Machine-learning estimates, not calculations

{"formula": "I4/mmm Ba₂PbO₄ (001) deposited on F-43m AlSb (100)", "xc": "surrogate r2SCAN+rVV10", "W_sep [J m⁻²]": 1.7}
{"formula": "Fm-3m NaI(100) on I4/mmm SrO2(001)", "xc": "surrogate r2SCAN+rVV10", "W_sep [J m⁻²]": 0.3}
{"formula": "P6/mmm NbB₂ (10-11) deposited on Fm-3m Mg₂Si (110)", "xc": "surrogate r2SCAN+rVV10", "remark": "this method failed a lab check: work of separation", "W_sep [J m⁻²]": 2.3}
{"formula": "Fm-3m Ca (110) deposited on Pnnm RuAs₂ (010)", "xc": "surrogate r2SCAN+rVV10", "remark": "this method failed a lab check: work of separation", "W_sep [J m⁻²]": 2.4}
{"formula": "Fm-3m Cu (111) deposited on P6₃/mmc MnAs (10-10)", "xc": "surrogate r2SCAN+rVV10", "W_sep [J m⁻²]": 2}
{"formula": "Cmcm NiB(010) on Pnma Ir2Si(001)", "xc": "surrogate r2SCAN+rVV10", "W_sep [J m⁻²]": 3.2}
{"formula": "F-43m BP(110) on Cmc21 Sr2Nb2O7(010)", "xc": "surrogate r2SCAN+rVV10", "W_sep [J m⁻²]": 0.4}
{"formula": "Hf (0001) on a Mg-terminated cubic perovskite-type KMgF₃ (001) substrate", "xc": "surrogate r2SCAN+rVV10", "remark": "this method failed a lab check: a work of adhesion's change between two substrates", "W_sep [J m⁻²]": 0.9}
{"formula": "Cmcm Fe3Al2Si4(001) on P6/mmm NdGa2(0001)", "xc": "surrogate r2SCAN+rVV10", "W_sep [J m⁻²]": 3.1}
{"formula": "Ga(010) on TiO2(100) (rutile structure)", "xc": "surrogate r2SCAN+rVV10", "remark": "this method failed a lab check: a work of adhesion's change between two substrates", "W_sep [J m⁻²]": 0.5}
{"formula": "Fm-3m ScSe (100) deposited on Pnma SrSnO₃ (001)", "xc": "surrogate r2SCAN+rVV10", "remark": "this method failed a lab check: work of separation", "W_sep [J m⁻²]": 2.4}
{"formula": "I4/mcm Hf₂Ge (101) deposited on Fm-3m NiSi₂ (111)", "xc": "surrogate r2SCAN+rVV10", "W_sep [J m⁻²]": 2.9}